2L-Mg3Si4O10(OH)2 was studied in ML-r2SCAN+rVV10 (remark: this method failed a lab check), where its separation energy per unit area equals 0.247 J/m2. The neutral V_Se defect in Ga1 Se1 Si1 (R-3m, No. 166) (Se-rich growth conditions) was studied in ML-r²SCAN, where its E_f equals 3.32 eV. Within ML-r2SCAN+rVV10, Ho2 Se14 Sn9 (P4/n, No. 85) is found to have an enthalpy of formation of -0.75 eV atom⁻¹. Within ML-r²SCAN, Ag4 In1 Zn2 (P1, No. 1) is found to have a shear modulus G of 23.9 GPa. Within ML-r²SCAN, magnesium in aluminum at 600 K is found to have a Gibbs free energy of grain boundary segregation of -0.32 eV. The (111) surface of W2ReRh3 (P2/m) was studied in ML-RPBE, where its RPBE adsorption energy of CH3 equals 0.32 eV. Ir(001) in contact with Hf-terminated SrHfO3(010) was studied in ML-r2SCAN+rVV10 (remark: this method failed a lab check), where its interface separation energy equals 1.87 J/m2. Ba1 F1 Mn1 Se1 (001) (P4/nmm, No. 129) (from the bulk band edges) was studied in ML-r²SCAN, where its ionization energy equals 3.71 eV. Within ML-r2SCAN+rVV10 with HSE06 band edges, P6/mmm ZrB2(11-20) on P3121 GeO2(10-11) (remark: this method failed a lab check) is found to have a barrier height Φ_Bn of 0.58 eV. Mg1 O3 V1 (P2_1/c, No. 14) was studied in ML-r2SCAN+U and PBEsol+U, where its static relative permittivity equals 33.1. Within ML-DD-RSH-CAM with spin-orbit coupling, YAgGeTe3 (R3m) is found to have a predicted VBM–CBM gap of 1.19 eV. Within ML-HSE, Ag on Ga's site in AgGaS2 (Pna21) (remark: further charges may be stable) is found to have a (0/1−) acceptor level above the valence band of 0.62 eV.